Estimates, from a fitted model

# ML-estimated ionisation potential [electron volts]; ML-estimated band gap [electronvolts]; ML-estimated melting point [K]; ML-estimated bulk modulus [GPa]; ML-estimated thermal conductivity [W/(m K)]
ZnI = 6.14 3.4 717 20 2.6
K3HgI5 = 6.37 3.0 659 11 0.43
TeCl2 = 6.64 2.3 481 15 1.2
Rb2CsAs = 1.77 0.9 824 15 0.52